| Compound | Space group | Case | Theory | Result |
|---|---|---|---|---|
| AuCd2Zn | #225 | - | ML-DFT-r2SCAN | fraction of daylight transmitted by a 10-nm-thick film 17 % |
| Au4LaMg8Si | #99 | - | ML-DFT-r2SCAN | interband part of Im ε(ω) at a photon energy of 0.5 eV 101 |
| BaP2Ru2 | #15 | - | ML-DFT-r2SCAN | width of the hyperbolic region 0.00 eV |
| Ge23Na4 | #223 | neutral Ge monovacancy (VGe), μ_Ge at the Ge-rich limit | ML-DFT-r2SCAN | ΔE_f without atomic relaxation 1.9 eV |